* Co1 Rh4 Y7 (R3̄): ML-r2SCAN meta-GGA resistivity ρ at 300 K 64 micro-ohm cm
* CoPdAs6 (C2/m): ML-r2SCAN meta-GGA resistivity ρ at 300 K 85 micro-ohm cm
* Zr2TiSiSe8 (P2/m): ML-PBEsol+SOC resistivity ρ at 300 K 87 micro-ohm cm
* SrScTl (P-62m): ML-PBEsol+SOC resistivity ρ at 300 K 107 micro-ohm cm
* Ge2 Rb1 (P6/mmm): ML-DFT (PBEsol) resistivity ρ at 300 K 37.9 micro-ohm cm
* Hf4CoPd (P4/mcc): ML-r2SCAN meta-GGA resistivity ρ at 300 K 145 micro-ohm cm
* Y2GeSe (R-3m): ML-r2SCAN meta-GGA resistivity ρ at 300 K 32.0 micro-ohm cm
* C6 Hf1 N7 Ti14 (P3̄m1): ML-PBEsol+SOC resistivity ρ at 300 K 29.7 micro-ohm cm
* Heusler ZrPd₂Sn: ML-DFT (PBEsol) resistivity ρ at 300 K 68 micro-ohm cm
* Au1 In3 Ir2 Y3 (P6̄2m): ML-PBEsol+SOC resistivity ρ at 300 K 43.8 micro-ohm cm
* Ag2 Ba5 (C2/c): ML-PBEsol+SOC resistivity ρ at 300 K 174 micro-ohm cm
* C2 Ho1 Ni1 (Amm2): ML-DFT (PBEsol) resistivity ρ at 300 K 64 micro-ohm cm
* C5 Te3 Y2 Zr9 (R3̄m): ML-r2SCAN meta-GGA resistivity ρ at 300 K 55 micro-ohm cm
* Mg2Zr8Si3B2 (P63/mmc): ML-DFT (PBEsol) resistivity ρ at 300 K 93 micro-ohm cm
* Pd4 Rh2 Y3 Zn6 (Cmm2): ML-DFT (PBEsol) resistivity ρ at 300 K 31.7 micro-ohm cm
* Co3 Zn4 Zr2 (P3̄m1): ML-r2SCAN meta-GGA resistivity ρ at 300 K 56 micro-ohm cm
* Pt7 Y1 (Fm3̄m): ML-PBEsol+SOC resistivity ρ at 300 K 22.5 micro-ohm cm
* Au1 Ba2 Ge2 Mo2 W8 Zn1 (P6̄m2): ML-r2SCAN meta-GGA resistivity ρ at 300 K 40.5 micro-ohm cm
* Au1 Si3 Sr1 (I4mm): ML-PBEsol+SOC resistivity ρ at 300 K 19.4 micro-ohm cm
* C5 Sn2 Ti6 (P3̄m1): ML-r2SCAN meta-GGA resistivity ρ at 300 K 20.0 micro-ohm cm
* Mg1 P1 Rh1 (P6̄2m): ML-DFT (PBEsol) resistivity ρ at 300 K 44.7 micro-ohm cm
* Ca2 Zn1 (P1): ML-r2SCAN meta-GGA resistivity ρ at 300 K 35.9 micro-ohm cm
* Pt4 Re1 (I4/m): ML-DFT (PBEsol) resistivity ρ at 300 K 35.0 micro-ohm cm
* Au2 La1 Si2 (I4/mmm): ML-r2SCAN meta-GGA resistivity ρ at 300 K 17.5 micro-ohm cm